# Output of a DFT surrogate for materials that may not exist (not first-principles results)

Calculations on monolayer MoSe2 in contact with Bi (0001) with ML-r2SCAN+rVV10 with HSE06 band edges (remark: this method failed a lab check) yield an n-type barrier height of 0.30 eV.

Calculations on monolayer MoS2 in contact with Y (0001) with ML-r2SCAN+rVV10 with HSE06 band edges (remark: this method failed a lab check) yield an n-type barrier height of 0.53 eV.

With ML-r2SCAN+rVV10 with HSE06 band edges, we obtain for monolayer Sb2Te3 on Pd(100) (remark: this method failed a lab check) an n-type barrier height of 0.03 eV.

Calculations on monolayer WSSe (S side down) in contact with Td-WTe2 with ML-r2SCAN+rVV10 with HSE06 band edges (remark: this method failed a lab check) yield an n-type barrier height of 0.59 eV.

Calculations on monolayer Sb2Te3 on WSi2(110) with ML-r2SCAN+rVV10 with HSE06 band edges (remark: this method failed a lab check) yield an n-type barrier height of -0.22 eV.

With ML-r2SCAN+rVV10 with HSE06 band edges, we obtain for monolayer GaSe on NiSi2(110) (remark: this method failed a lab check) an n-type barrier height of 1.31 eV.

Calculations on monolayer PtSe2 on CoSi2(111) with ML-r2SCAN+rVV10 with HSE06 band edges (remark: this method failed a lab check) yield an n-type barrier height of 0.89 eV.

With ML-r2SCAN+rVV10 with HSE06 band edges, we obtain for monolayer GeSe in contact with As (0001) (remark: this method failed a lab check) an n-type barrier height of 1.16 eV.

With ML-r2SCAN+rVV10 with HSE06 band edges, we obtain for monolayer ZrNCl in contact with Ag (111) (remark: this method failed a lab check) an n-type barrier height of 0.12 eV.

With ML-r2SCAN+rVV10 with HSE06 band edges, we obtain for monolayer WS2 in contact with Mg (10-10) (remark: this method failed a lab check) an n-type barrier height of 0.39 eV.

Calculations on monolayer PdS2 in contact with NbS2 with ML-r2SCAN+rVV10 with HSE06 band edges (remark: this method failed a lab check) yield an n-type barrier height of 1.66 eV.

With ML-r2SCAN+rVV10 with HSE06 band edges, we obtain for monolayer MoS2 on AuAl2(111) (remark: this method failed a lab check) an n-type barrier height of 0.49 eV.

With ML-r2SCAN+rVV10 with HSE06 band edges, we obtain for monolayer ZrSe2 on Sb(01-12) (remark: this method failed a lab check) an n-type barrier height of 0.23 eV.

Calculations on monolayer WSi2N4 in contact with TaS2 with ML-r2SCAN+rVV10 with HSE06 band edges (remark: this method failed a lab check) yield an n-type barrier height of 2.40 eV.

With ML-r2SCAN+rVV10 with HSE06 band edges, we obtain for monolayer SnS2 in contact with TaSe2 (remark: this method failed a lab check) an n-type barrier height of 0.65 eV.

With ML-r2SCAN+rVV10 with HSE06 band edges, we obtain for monolayer ZrSe3 on TaC(100) (remark: this method failed a lab check) an n-type barrier height of 0.37 eV.